Estimated by a model fitted to DFT

Formula, Symmetry, Case, Theory, Remark, Result
4H-SiC, P63mc, first-neighbour pair formed by one Na atom in place of a host Si atom and the Ga_Si substitutional defect, estimated HSE06, shallow levels aren't counted, depth of the +1/0 level below the CBM 3 eV
θ-Al2O3, -, P on O's site next to interstitial Li, estimated HSE06, shallow levels aren't counted, +1/0 charge-state transition energy above the VBM 2.46 eV